Estimates for ideal, clean interfaces

We ran ML-estimated r2SCAN+rVV10 on a lanthanum(001) coating on molybdenum disilicide-type molybdenum disilicide (110) (remark: this method has passed no lab check, and failed one on pairs that react) and found that its work of separation is 2.58 J/m². We ran ML-estimated r2SCAN+rVV10 on a P4/mmm BaNb7O9(001)/Fm-3m calcium selenide (100) junction (remark: this method failed a lab check: work of separation) and found that its work of separation is 1.32 J/m². When Pm-3m TiIr3(110) on I4/mmm NbPd3(001) is calculated with ML-estimated r2SCAN+rVV10, the work of separation is 5.95 J/m². When an I4/mmm molybdenum disilicide (101)/Pnma LaAsTe(101) junction is calculated with ML-estimated r2SCAN+rVV10 (remark: this method failed a lab check: work of separation), the work of separation is 0.98 J/m². When an I4/mmm NbGa3(001)/Pm-3m strontium titanate (100) junction is calculated with ML-estimated r2SCAN+rVV10 (remark: this method failed a lab check: work of separation), the work of separation is 2.39 J/m². We ran ML-estimated r2SCAN+rVV10 on a P63/mmc nickel arsenide (10-11)/P63/mmc zinc(0001) junction and found that its work of separation is 1.85 J/m². When a Fd-3m LaRh2(110)/P31c silicon nitride (10-10) junction is calculated with ML-estimated r2SCAN+rVV10 (remark: this method failed a lab check: work of separation), the work of separation is 3.58 J/m². When a Fm-3m hafnium nitride (100)/Pbam Ru5Si3(010) junction is calculated with ML-estimated r2SCAN+rVV10, the work of separation is 3.41 J/m². When a P6/mmm NbAu2(11-20)/P63/mmc cobalt(10-11) junction is calculated with ML-estimated r2SCAN+rVV10, the work of separation is 4 J/m². We ran ML-estimated r2SCAN+rVV10 on a P4/mbm Mo3B2(100)/R-3c aluminum fluoride (01-12) junction (remark: this method failed a lab check: work of separation) and found that its work of separation is 0.8 J/m². We ran ML-estimated r2SCAN+rVV10 on a P6422 tantalum disilicide (0001)/P63/mmc molybdenum ditelluride (0001) junction (remark: this method failed a lab check: work of separation) and found that its work of separation is 0.82 J/m². We ran ML-estimated r2SCAN+rVV10 on a C2/m nickel phosphorus trisulfide (001)/Fd-3m zinc ferrite (111) junction and found that its work of separation is 0.65 J/m².